Values estimated by a neural network for possibly hypothetical materials

[ML-r²SCAN+rVV10] In₂Sr₂SeO₄ in P3̄m1, #164: lattice contribution to the thermal conductivity at 300 K (directional average, single isotope per element, r2SCAN + BTE) = 6 W m-1 K-1
[ML-r2SCAN meta-GGA] Ti₂Cu₂Cs₂O₇ in P3̄m1, #164: me* = 9 mₑ